Task: estimate the ML-r2SCAN+rVV10 result for glassy Si11Se76In13 (remark: a learned potential made the glass).
Answer: tensile modulus 17.3 GPa

Q: What does ML-r2SCAN+rVV10 give for glassy 71.8ZnO-14.1Nb2O5-14.1In2O3 (mol%) (remark: a learned potential made the glass)?
A: The tensile modulus is 93 GPa.